Neutral V_O in orthorhombic Ca2InO5Sc [Ima2, orthorhombic] (O-rich) was studied in ML-r²SCAN, where its energy of formation equals 4.06 eV.
Within ML-DD-RSH-CAM, Se vacancy in Ag2MgSnSe4 [I-4] (remark: further charges may be stable) is found to have a transition level ε(0/-) measured from the VBM of 1.81 eV.
Within ML-r²SCAN, VSi2 on ZnTe(001) is found to have an interface energy E_int of 1.74 J m⁻².
the cubic potassium ozonide (100) surface [P-43m, cubic] (from the bulk band edges) was studied in ML-r²SCAN, where its VBM depth below vacuum equals 5.15 eV.
Within ML-PBEsol+SOC, triclinic Ru2Se4Sn [P1, triclinic] is found to have an electron-phonon resistivity at 300 K of 145 μΩ·cm.
Be and Si on each other's sites in Be2SiO4 [Pnma] (charge: 0) was studied in ML-r²SCAN, where its antisite pair formation energy (nearby sites) equals 2.29 eV.
Within ML-r²SCAN, HfC deposited on InGaAs2(110) is found to have an interface energy E_int of 0.73 J m⁻².
Within ML-r2SCAN+rVV10 with HSE06 band edges, orthorhombic KAuO2(010) grown on cubic Si(110), lattice match 2 is found to have a valence band offset of KAuO2 with respect to Si of -0.48 eV.